These calculated values have been blurred a little, so none is exact

{"formula": "α-Al2O3", "case": "nearest-neighbour pair of F at a site normally held by O and F occupying one O site", "xc": "approximate HSE06", "location of ε(0/-2) above the valence band edge [eV]": 8.12}
{"formula": "monoclinic HfO2", "case": "Ca_Hf-Sn_Hf pair", "xc": "approximate HSE06", "remark": "the host may rearrange around Ca_Hf–Sn_Hf(0)", "(0/-2) level measured from the valence band maximum [eV]": 1.56}